Estimates from a network trained on simulations for real and hypothetical materials

We ran ML-r2SCAN+rVV10 with HSE06 band edges on monolayer SnS2 on CoSi2(111) (remark: this method failed a lab check) and found that its electron barrier is 0.1 eV. We ran ML-r2SCAN+rVV10 with HSE06 band edges on monolayer SnS on Ru(11-20) (remark: this method failed a lab check) and found that its electron barrier is 0.7 eV. When an Au(110) contact to 1L MoSSe (Se side down) is calculated with ML-r2SCAN+rVV10 with HSE06 band edges (remark: this method failed a lab check), the electron barrier is 0.7 eV. When a TiC(100) contact to 1L ZrS2 is calculated with ML-r2SCAN+rVV10 with HSE06 band edges (remark: this method failed a lab check), the electron barrier is 0.3 eV. We ran ML-r2SCAN+rVV10 with HSE06 band edges on monolayer phosphorene on HfSiS (remark: this method failed a lab check) and found that its electron barrier is 0.8 eV. When monolayer Bi2Se3 on TaC(100) is calculated with ML-r2SCAN+rVV10 with HSE06 band edges (remark: this method failed a lab check), the electron barrier is -0.9 eV. We ran ML-r2SCAN+rVV10 with HSE06 band edges on monolayer MoS2 on Bi(0001) (remark: this method failed a lab check) and found that its electron barrier is 0.2 eV. We ran ML-r2SCAN+rVV10 with HSE06 band edges on a CuZn(110) contact to 1L ZrSe2 (remark: this method failed a lab check) and found that its electron barrier is 0.2 eV. We ran ML-r2SCAN+rVV10 with HSE06 band edges on a Ru(0001) contact to 1L SnS (remark: this method failed a lab check) and found that its electron barrier is 0.8 eV. We ran ML-r2SCAN+rVV10 with HSE06 band edges on monolayer PbI2 on PdBi2 (remark: this method failed a lab check) and found that its electron barrier is -0.3 eV. We ran ML-r2SCAN+rVV10 with HSE06 band edges on a Ca2N contact to 1L MoSSe (S side down) (remark: this method failed a lab check) and found that its electron barrier is 0.4 eV. When a Fe(110) contact to 1L GaS is calculated with ML-r2SCAN+rVV10 with HSE06 band edges (remark: this method failed a lab check), the electron barrier is 0.7 eV. When monolayer TiS3 on Rh(111) is calculated with ML-r2SCAN+rVV10 with HSE06 band edges (remark: this method failed a lab check), the electron barrier is 0.2 eV. When a Pd(110) contact to 1L MoTe2 is calculated with ML-r2SCAN+rVV10 with HSE06 band edges (remark: this method failed a lab check), the electron barrier is 0.9 eV. We ran ML-r2SCAN+rVV10 with HSE06 band edges on monolayer HfSe2 on Cd(0001) (remark: this method failed a lab check) and found that its electron barrier is 0.2 eV. When an Al(100) contact to 1L BiOBr is calculated with ML-r2SCAN+rVV10 with HSE06 band edges (remark: this method failed a lab check), the electron barrier is -0.3 eV.